Estimates from a network trained on simulations for possibly hypothetical materials (not first-principles results)

Task: estimate the ML-r2SCAN+rVV10 result for AgB13H17Br2N4 (space group P21).
Answer: CBM effective mass 5.8 m0

Task: estimate the ML-r2SCAN result for a-(MgO)<sub>0.841</sub>(SiO<sub>2</sub>)<sub>0.133</sub>(Ta<sub>2</sub>O<sub>5</sub>)<sub>0.026</sub> (remark: a learned potential made the glass).
Answer: energy of formation (E<sub>form</sub>) -2.86 eV per atom

Q: What does an ML model of the study of adsorption in HSE06+D4 (starting from r2SCAN's structures) give for a (221)-oriented Ti<sub>4</sub>CoZn<sub>3</sub> surface (space group P4/mmm)?
A: The energy of adsorption of oxygen from D4-corrected HSE06 is -3.19 eV.

Q: What does ML-r2SCAN+rVV10 give for the (221) surface of Ti2C (space group Pn-3m)?
A: The electron work function is 3.61 eV.

Task: estimate the ML-r2SCAN result for Er2OS2 (space group P21/c) (remark: 4f levels left out).
Answer: predicted bandgap 3.04 eV

Q: What does ML-r2SCAN+rVV10, without spin-orbit coupling, averaged at 300 K, over all directions give for K4La3ScS8 (space group R-3m)?
A: The mean hole effective mass m<sub>h</sub>* is 1.35 m0.

Task: estimate the ML-vdW-DF-cx result for Os2AlZr2 (space group I4/mmm).
Answer: predicted bandgap 0.00 eV

Task: estimate the ML-HSE06 result for V<sub>F</sub> in K<sub>3</sub>Cu<sub>2</sub>MgF<sub>9</sub> (space group P4/nbm) (remark: further charges may be stable).
Answer: ε(1+/0) − E<sub>v</sub> 2.49 eV

Task: estimate the ML-HSE06 result for the (001) surface of BaCaSiTe4 (space group Pm) (from the bulk band edges).
Answer: ionization energy 3.84 eV

Q: What does ML-r2SCAN with HSE06 band edges give for Ni<sub>2</sub>In/c-BN (110) (remark: this method failed a lab check)?
A: The n-type barrier height is 2.67 eV.

Q: What does ML-r2SCAN give for ScRh<sub>2</sub>F<sub>9</sub> (space group P321)?
A: The high-frequency dielectric constant is 3.24.

Task: estimate the ML-r2SCAN+rVV10 result for monolayer HfSe<sub>2</sub> supported on VN (100).
Answer: unrelaxed interfacial cleavage energy 0.64 J/m²

Task: estimate the ML-r2SCAN+U result for WB2O6 (space group P21212) (at 300 K).
Answer: monoisotopic lattice thermal conductivity 3.7 W m-1 K-1

Q: What does ML-r2SCAN give for the (001) surface of SrCaHgSi (space group P4/nmm)?
A: The ionization energy is 2.86 eV.

Task: estimate the ML-r2SCAN result for YPt3 on InAs(001).
Answer: specific interfacial energy 0.36 J/m²

Q: What does ML-r2SCAN, quasi-harmonic to first order give for CoB<sub>2</sub> (cobalt diboride) (space group P6/mmm)?
A: The mean linear thermal expansion coefficient at 300 K from r2SCAN is 8.0 ×10⁻⁶ K⁻¹.

Task: estimate the ML-r2SCAN result for YNbF<sub>6</sub> (space group P312).
Answer: modulus of rigidity (G) 16.5 GPa

Task: estimate the ML-r2SCAN+U and HSE06 result for LiYW3O8 (space group R-3).
Answer: ε(0) 13.4

Task: estimate the ML-r2SCAN+rVV10 result for a-(TiO<sub>2</sub>)<sub>0.811</sub>(La<sub>2</sub>O<sub>3</sub>)<sub>0.081</sub>(HfO<sub>2</sub>)<sub>0.108</sub> (remark: a learned potential made the glass).
Answer: density 4.99 g/cc

Task: estimate the ML-r2SCAN result for Cr14Bi4Se17 (space group C2/m).
Answer: α<sub>V</sub>/3 at 300 K 14.5 ×10⁻⁶ K⁻¹

Task: estimate the ML-r2SCAN+rVV10 result for amorphous As48Te49Se3 (remark: a learned potential made the glass).
Answer: Young's modulus 19.8 GPa

Task: estimate the ML-DD-RSH-CAM result for Al<sub>Zn</sub> in Ba<sub>2</sub>ZnN<sub>2</sub> (space group I4/mmm) (remark: further charges may be stable).
Answer: ε(0/1−) − E<sub>v</sub> 1.51 eV

Q: What does ML-RPBE give for a (001)-oriented Y<sub>6</sub>Ge<sub>4</sub>SiTe surface (space group Pmmn)?
A: The nitrogen adsorption energy calculated with the RPBE functional is -0.29 eV.

Task: estimate the ML-r2SCAN result for Be5O2N2 (space group P63/mmc) (at 300 K).
Answer: monoisotopic lattice thermal conductivity 61 W m-1 K-1